Surrogate-model predictions

1. NbAs2(20-1)/AgCuS(100) junction: ML-predicted r2SCAN+rVV10 (remark: this method failed a lab check: work of separation) W_sep 0.96 J/m²
2. Ta(110)/CuAlTe2(110) junction: ML-predicted r2SCAN+rVV10 (remark: this method failed a lab check: work of separation) W_sep 2.31 J/m²
3. Ta2Si(101)/Cu(100) junction: ML-predicted r2SCAN+rVV10 W_sep 3.87 J/m²
4. R-3m LiPb(10-11) on Fd-3m MgAl2O4(100): ML-predicted r2SCAN+rVV10 (remark: this method failed a lab check: work of separation) W_sep 1.76 J/m²
5. Fm-3m Pb(100) on P63/mcm Nb5N6(10-12): ML-predicted r2SCAN+rVV10 W_sep 1.11 J/m²
6. cubic CdS(100)/cubic CuI(100) junction: ML-predicted r2SCAN+rVV10 W_sep 1.24 J/m²
7. Pd(111)/Th3Sb4(110) junction: ML-predicted r2SCAN+rVV10 (remark: this method failed a lab check: work of separation) W_sep 3.24 J/m²
8. SrCu2O2(100)/Bi2O2Se(112) junction: ML-predicted r2SCAN+rVV10 W_sep 0.96 J/m²
9. SiO2(101) (P41212)/CdCl2(0001) junction: ML-predicted r2SCAN+rVV10 W_sep 1.24 J/m²
10. WSi2(001)/TaRu(111) junction: ML-predicted r2SCAN+rVV10 W_sep 4.83 J/m²
11. TaB(111)/In(110) junction: ML-predicted r2SCAN+rVV10 W_sep 2.4 J/m²
12. Y2BiO2(103)/CuBr(110) junction: ML-predicted r2SCAN+rVV10 (remark: this method failed a lab check: work of separation) W_sep 0.65 J/m²